Machine-learning estimates, not calculations

ML-estimated HSE06 gives Sn_Ti-Sn_Ti in anatase (TiO₂) a binding energy for Sn_Ti× + Sn_Ti× ⇌ (Sn_Ti-Sn_Ti)× (energy released on pairing) of -0.05 eV.
ML-predicted HSE06 predicts that Ge_Ga-Clᵢ in α-GaN has a binding energy for Ge_Ga• + Clᵢ× ⇌ (Ge_Ga-Clᵢ)• (energy released on pairing) of 0.07 eV.